Estimated by a model fitted to DFT

formula  space group  system  method  remark  result
α-quartz SiO2  P3221  Zr on Si's site next to interstitial vanadium (V, which isn't a vacancy)  ML-predicted HSE06 hybrid DFT  -  E_bind (neutral pair from neutral constituents, positive means attraction) 0.67 eV
monoclinic HfO2  -  Nb_Hf substitutional defect next to an interstitial Fe atom  ML-estimated HSE06  -  energy gain upon Nb_Hf(+1) + Fe_i(0) → Nb_Hf–Fe_i(+1) 0.32 eV
4H-SiC  -  Mg on Si's site next to interstitial Ni  ML-HSE06  -  charge-conserving binding energy for Mg_Si(0) + Ni_i(+1) → Mg_Si–Ni_i(+1) 1.54 eV
alpha-Al2O3  R-3c  nearest-neighbour pair of a single La atom replacing Al and B substituting for Al  ML-estimated HSE06  shallow levels aren't counted  distance of the 0/-2 level below the conduction band 0.95 eV